Estimated by a model fitted to DFT

| compound | theory | W_sep [J/m^2] |
|---|---|---|
| cobalt monoboride (001) (Pnma)/vanadium(100) (Im-3m) | ML-r2SCAN+rVV10 | 5 |